Estimated by a model fitted to DFT

Within ML-estimated DFT-HSE06, the N_i–N_O pair in monoclinic HfO2 in P2_1/c, #14 is found to have a binding energy (N_O′ + N_i•• ⇌ (N_O-N_i)•, energy released on pairing) of 1.96 eV.

The F_i–V_O pair in α-quartz SiO2 in P3_221, #154 was studied in ML-predicted DFT-HSE06, where its binding energy (Fermi level at the conduction band minimum, energy released on pairing) equals 0.45 eV.

The H_i–Sb_Si pair in zincblende Si0.5Ge0.5 (ordered alloy phase) was studied in ML-predicted DFT-HSE06 (remark: shallow levels aren't counted), where its transition level ε(2+/0) measured from the VBM equals 0.06 eV.

The Cl_i–Ta_Zr pair in monoclinic ZrO2 was studied in ML-DFT-HSE06, where its binding energy (neutral pair from neutral constituents, energy released on pairing) equals 1.33 eV.